Estimated by a model fitted to DFT

ML-predicted HSE06 hybrid DFT predicts that Se on O's site next to interstitial Be in alpha-Al2O3 (R-3c) has an E_bind for Se_O[0] + Be_i[0] → (Se_O–Be_i)[0] (> 0 is attractive) of 0.38 eV. estimated HSE06 hybrid DFT gives the complex formed by a substitutional tin dopant and interstitial vanadium in germanium-I an E_bind for EF at midgap (> 0 is attractive) of 0.12 eV. ML-estimated HSE06 hybrid DFT predicts that C on N's site next to Se on N's site in BN (F-43m) has an E_bind for EF at the CBM (> 0 is attractive) of 0.66 eV. ML-estimated HSE06 hybrid DFT gives the complex formed by carbon on the arsenic site and interstitial gallium in zinc-blende gallium arsenide (F-43m, #216) an E_bind for neutral defects (> 0 is attractive) of 2.18 eV.